Estimates, from a fitted model

# ML-estimated band gap [electron volts]
Ga2Te1.12Se1.88 = 1.93
lead tin selenide (Pb0.5Sn0.5Se) = 0.23
cadmium mercury selenide (Cd0.21Hg0.79Se) = 0.49
Cd0.17Zn0.83S = 3.28
BaAg4B2O6 = 2.39
ScCsSe6Si2 = 1.90
CsNb0.15Ta0.85WO6 = 3.49
RhAsSe3 = 0.98